Surrogate-model predictions for possibly hypothetical materials.

Within ML-r2SCAN, amorphous Zn48In29Sn23 oxide (remark: a learned potential made the glass) is found to have a total dielectric constant (electronic + ionic) of 14.9.